Estimates, from a fitted model

Each compound, then its ML-estimated band gap [eV]
Na2HS2BrO6 5.98
Cs2TeO3 4.09
Cu3LiSn1.96Hf0.04O6 2.29
Ca2NCl (R-3m) 3.06
Sr0.05Pb0.95F2 5.69
V4GeO8 0.92
Pr2S4O11 5.05
Cs2SrP2S6 (#33) 3.95
HgPt2S3 1.20
Ag2P2.97Ba0.03Se6 2.05
SmMg2InSe5 (#36) 2.12
Eu3Sb2O7 2.12
Ba2GaSbO5 3.48
Cs2Zn(SnTe3)2 1.06
CaLi0.5Na0.5As 1.59
KTaSe2O7 4.52
Na2H3Se3Cl3O4 3.84
Sc0.3Ga0.7N 3.62
Cs4Ni2Sb2Pb2Se11 0.86
Al0.7Ga0.3Sb0.24P0.76 1.84
Nb1.2Sb1.8Tl2Br9 1.62
Ga4H4Pb3Br4O4 3.00
Cs3PrI6 3.85
Li0.87GaAg0.13Se2 2.62